At the ML-r2SCAN meta-GGA level, a SrYPt2Zn2(01-15) slab (space group P-3m1) shows an E_vac − E_F of 3.2 eV.

According to ML-r2SCAN meta-GGA, Na2BiTaO6 (space group P21/c) has a shear elastic modulus of 87 GPa.

According to ML-r2SCAN meta-GGA, La2Pd2Pb (space group Cmmm) has a K_0 of 71 GPa.

At the ML-r2SCAN+U+rVV10 level, a Ba2CoB6O12(11-23) slab (space group R-3) shows an E_vac − E_VBM of 5.1 eV.

According to ML-r2SCAN meta-GGA, FeTi2 (space group Cc) has an electrical resistivity at 300 K of 99 μΩ cm.

At the ML-r2SCAN and r2SCAN+rVV10 level, CdInAsS (space group R3m) shows a high-frequency dielectric constant of 9.

At the ML-HSE06 hybrid DFT level, a La2CrTiF8(001) slab (space group P-1) (from the bulk band edges) shows an E_vac − E_VBM of 4.2 eV.

At the ML-HSE06 + SOC level, the junction between GaSb and Al0.6875Ga0.3125As0.6875Sb0.3125 on a (001) InAs substrate (remark: this method failed a lab check) shows a valence band offset E_v(GaSb) − E_v(Al0.6875Ga0.3125As0.6875Sb0.3125) of 0.5 eV.

According to ML-HSE06 hybrid DFT, Li2FeV(BiO4)2(OF)2 (space group P-1) has a predicted VBM–CBM gap of 2.1 eV.

According to ML-r2SCAN meta-GGA, KRb2P3O9 (space group P21) has a static dielectric constant κ of 5.7.

At the ML-r2SCAN+rVV10 level, glassy Y–Zr–Si–H (49 at.% Y, 21 at.% Zr, 5 at.% Si and 25 at.% H, 1.649 g/cc) (remark: a learned potential made the glass) shows a Young's modulus (Y) of 48 GPa.

According to ML-r2SCAN+rVV10, glassy TiLaAlOx (Ti:La:Al = 41:35:24) (remark: a learned potential made the glass) has a Young's modulus (Y) of 102 GPa.